Neural-network predictions for possibly hypothetical materials.

When Rh1 Sb1 (space group #194) is calculated with ML-r2SCAN, from the Fermi surface, the mean plasma frequency is 6.21 eV.
We ran ML-r2SCAN+U+rVV10 on CdMn3Br8 (space group R-3m) (remark: without LO-TO splitting) and found that its top optical phonon is 212 cm⁻¹.